Compound, Symmetry, Case, Theory, Remark, Result
Y4Sc6Ti2PN10, P-1, -, ML-r²SCAN, -, transverse sound speed 5.17 km/s
CeNiCuGe2, P4/nmm, -, ML-r²SCAN, -, density 8.01 g/cm³
Sc2GeS4, Pnma, Zr on Sc's site, ML-DD-RSH-CAM, further charges may be stable, transition level below conduction band (+1/0) 0.40 eV
AgZr2V3Te12, C2/m, -, ML-HSE06, -, estimated band gap with spin-orbit coupling 0.02 eV
BaGa2Te4, I422, -, ML-HSE06, -, estimated band gap with spin-orbit coupling 0.88 eV
Fe2Pt3Zn, P4/mmm, neutral Fe vacancy, ML-r²SCAN, -, change of the net moment by a vacancy -2.395 μB
La2Mg3Zn2TcAg2Rh2, Cm, -, ML-r²SCAN, "probably metallic, and in good metals electrons carry most of the heat", minimum lattice thermal conductivity 0.604 W/(m K)
BeMnSi2O6, C2/c, -, ML-r²SCAN+U shifted to the HSE06 gap, -, estimated onset above band gap 1.094 eV